ML estimates for real and hypothetical materials.

ML-HSE06 run on Sc2Zr2O7 [C2/m], (111) surface, from the bulk band edges finished: E_vac − E_VBM = 7.42 eV
ML-HSE06 run on LaP [Imm2], (100) surface, from the bulk band edges finished: E_vac − E_VBM = 3.97 eV
ML-HSE06 run on LaSc3N4(0 1 0) surface [No. 13], from the bulk band edges finished: E_vac − E_VBM = 3.15 eV
ML-r2SCAN run on SrAl2ThO6(0 1 0) surface [No. 63], from the bulk band edges finished: E_vac − E_VBM = 5.17 eV
ML-HSE06 run on ZnHfO3(1 1 1) surface [No. 205], from the bulk band edges finished: E_vac − E_VBM = 7.91 eV
ML-HSE06 run on Cu4OI2(0 0 1) surface [No. 68], from the bulk band edges finished: E_vac − E_VBM = 5.44 eV
ML-r2SCAN run on Sr2CeNpO6 [R-3], (0001) surface, from the bulk band edges finished: E_vac − E_VBM = 2.45 eV
ML-HSE06 run on SnSb2O5 [Pnma], (210) surface, from the bulk band edges finished: E_vac − E_VBM = 6.35 eV
ML-r2SCAN+rVV10 run on Rb2SnBr6(1 1 1) surface [No. 225], from the bulk band edges finished: E_vac − E_VBM = 6.55 eV
ML-r2SCAN run on BaZnMo2O8(0001) surface [No. 164], from the bulk band edges finished: E_vac − E_VBM = 6.31 eV
ML-HSE06 run on C7H5ClN4O(1 1 1) surface [No. 14], from the bulk band edges finished: E_vac − E_VBM = 6.71 eV
ML-HSE06 run on K6Pb2O7(0 0 1) surface [No. 14], from the bulk band edges finished: E_vac − E_VBM = 4.92 eV
ML-r2SCAN+U run on RbWCl3·2H2O(0 2 1) surface [No. 2], from the bulk band edges finished: E_vac − E_VBM = 4.94 eV
ML-r2SCAN run on Rb2SbOF5 [I4mm], (103) surface, from the bulk band edges finished: E_vac − E_VBM = 7.48 eV
ML-HSE06 run on Na3LiSi4 [Pnma], (112) surface, from the bulk band edges finished: E_vac − E_VBM = 3.49 eV
ML-r2SCAN run on β-SrUO4(0 0 1) surface, from the bulk band edges finished: E_vac − E_VBM = 5.22 eV
ML-HSE06 run on Bi6SnSe10(0001) surface [No. 143], from the bulk band edges finished: E_vac − E_VBM = 5.70 eV
ML-HSE06 run on Y9Ga5S21(10-10) surface [No. 173], from the bulk band edges finished: E_vac − E_VBM = 6.30 eV
ML-HSE06 run on BaLaMnO2(BO3) [No. 100], (1 0 0) surface, from the bulk band edges finished: E_vac − E_VBM = 4.48 eV
ML-HSE06 run on Zn4P6N12S(1 1 0) surface [No. 217], from the bulk band edges finished: E_vac − E_VBM = 7.94 eV
ML-r2SCAN run on PbBAsO5 [P3121], (10-12) surface, from the bulk band edges finished: E_vac − E_VBM = 7.68 eV
ML-r2SCAN run on BeSb2V2O11(01-12) surface [No. 166], from the bulk band edges finished: E_vac − E_VBM = 9.61 eV
ML-r2SCAN run on C9H17NO6(1 0 -1) surface [No. 4], from the bulk band edges finished: E_vac − E_VBM = 6.08 eV
ML-r2SCAN+U run on perovskite ErFeO3(1 2 1) surface, from the bulk band edges (remark: 4f levels left out) finished: E_vac − E_VBM = 6.69 eV